Estimates, from a fitted model

Columns: ML-estimated Vickers hardness H_V [GPa]; ML-estimated total thermal conductivity [W/(m K)]; ML-estimated melting point [K]
I4/mcm BRu2 | 11.5, 20, 1953
DyInS | 2.18, 14, 1632
Zr2.6Co2Sn0.4 | 8.1, 16, 1622
Fe3Bi4S20As6Hg2 | 1.33, 0.78, 878
Li3Ho3WF18 | 2.66, 1.7, 920
TeMn2 (P6_3/mmc, hexagonal) | 2.11, 3.7, 1305
DyP2 | 7.5, 3.0, 1773
CaH2Br2O7 | 2.16, 1.2, 632
ScMg12 | 1.35, 48, 890
O8Se3Zn2 | 2.94, 1.6, 805